Rough figures, taken from calculations and perturbed at random.

Checked the approximate r2SCAN meta-GGA energy relative to the main interface site (in place of Si, in the interior of Si0.75Ge0.25) for N replacing Ge or Si at the interface between Si₀.₇₅Ge₀.₂₅ and the Si(110) substrate (1.19 × 10¹⁴ atoms per square centimeter) (remark: another sort of site lies lower; the alloy is an ordered stand-in) and got 0.11 eV.
The value we adopt for the approximate r2SCAN meta-GGA energy relative to the main interface site (in place of Si, in the first atomic layer of Si) of substitutional Ga on Ge or Si sites at the Ge/Si(001) interface (1.69 × 10¹⁴ atoms per square centimeter) is about 0.21 eV.
As for the Li interstitial at the interface between GaAs and the Ge(001) substrate (1.55 × 10¹⁴ atoms per square centimeter), the energy relative to the main interface site (as an interstitial, in the interior of Ge) with approximate HSE06 hybrid DFT comes out at 0.2 eV.
The entry for the H interstitial at the interface between Si₀.₅Ge₀.₅ and the Si(111) substrate (1.95 × 10¹⁴ atoms per square centimeter) (remark: the alloy is an ordered stand-in) records the approximate r2SCAN meta-GGA energy relative to the main interface site (as an interstitial, in the interface) as 0.05 eV.
Approximate r2SCAN meta-GGA predicts the energy relative to the main interface site (in place of Si, in the fifth atomic layer of Si) for S replacing Ge or Si at the interface between Si₀.₇₅Ge₀.₂₅ and the Si(110) substrate (1.19 × 10¹⁴ atoms per square centimeter) (remark: the alloy is an ordered stand-in) to be about 0.06 eV.
Estimated energy relative to the main interface site (as an interstitial, in the interface) for the Cu interstitial at the interface between GaP and the Si(001) substrate (1.69 × 10¹⁴ atoms per square centimeter) (approximate HSE06 hybrid DFT): 0.04 eV.
For the energy relative to the main interface site (in place of Ge, in the first atomic layer of Ge) for substitutional P on Ge or Si sites at the Ge/Si(111) interface (1.95 × 10¹⁴ atoms per square centimeter), the approximate r2SCAN meta-GGA value is about 0.15 eV.
We consider an interfacial Ge impurity occupying the Al, Ga or In site in the In₀.₅Al₀.₅P-on-In₀.₅Ga₀.₅P(001) heterostructure (1.55 × 10¹⁴ atoms per square centimeter), for which the approximate r2SCAN meta-GGA energy relative to the main interface site (in place of Ga, in the second atomic layer of In0.5Ga0.5P) is about 0.04 eV.
Entry for O_As or O_P at the In₀.₅Al₀.₅As/InP(001) interface (1.43 × 10¹⁴ atoms per square centimeter): approximate HSE06 hybrid DFT energy relative to the main interface site (in place of P, in the interior of InP) = about 0.34 eV.
For B in place of Ga or In at the interface of In0.25Ga0.75As on GaAs(001) (1.56×10¹⁴ per cm²), we find the approximate r2SCAN meta-GGA energy relative to the main interface site (in place of Ga, in the interior of In0.25Ga0.75As) to be about 0.06 eV.
Checked the approximate HSE06 hybrid DFT energy relative to the main interface site (as an interstitial, in the interface) for an interstitial fluorine atom at the interface of In₀.₅Al₀.₅As grown on (001)-oriented In₀.₅Ga₀.₅As (1.44 × 10¹⁴ atoms per square centimeter) and got 0.02 eV.
Result for the Na interstitial at the interface between Ge and the Si(111) substrate (1.95 × 10¹⁴ atoms per square centimeter), approximate HSE06 hybrid DFT level, energy relative to the main interface site (as an interstitial, in the interior of Ge): about 0.06 eV.
Approximate r2SCAN meta-GGA predicts the energy relative to the main interface site (in place of Si, in the sixth atomic layer of Si) for In replacing Ge or Si at the interface between Si₀.₅Ge₀.₅ and the Si(001) substrate (1.69 × 10¹⁴ atoms per square centimeter) (remark: the alloy is an ordered stand-in) to be about 0.25 eV.
Turning to Si₀.₅Ge₀.₅ on Ge(001) with a substitutional Ga impurity (Ge or Si site) at the interface (1.55 × 10¹⁴ atoms per square centimeter) (remark: the alloy is an ordered stand-in), the approximate HSE06 hybrid DFT energy relative to the main interface site (in place of Ge, in the second atomic layer of Ge) amounts to about 0.0 eV.
Entry for Mg_Ga or Mg_In at the In₀.₂₅Ga₀.₇₅As/GaAs(001) interface (1.56 × 10¹⁴ atoms per square centimeter): approximate r2SCAN meta-GGA energy relative to the main interface site (in place of Ga, in the third atomic layer of GaAs) = 0.2 eV.
Within approximate HSE06 hybrid DFT, the energy relative to the main interface site (in place of Ge, in the first atomic layer of Ge) for the GaAs/Ge(001) heterojunction with Tl replacing an interfacial Ge atom (1.55 × 10¹⁴ atoms per square centimeter) comes to about 0.01 eV.
In this work, the energy relative to the main interface site (in place of In, in the third atomic layer of InP) for Be in place of Ga or In at the interface of In0.5Ga0.5As on InP(001) (1.43×10¹⁴ per cm²) at the approximate r2SCAN meta-GGA level is 0.14 eV.
